# Estimates from a network trained on simulations

ML-DFT (r2SCAN) predicts that F4 Li1 Na1 Zn1 in #173 has a static k value of 5.16.
ML-optB86b-vdW gives Ag1 Lu2 S6 Y1 in #9 an estimated band-gap energy of 0.51 eV.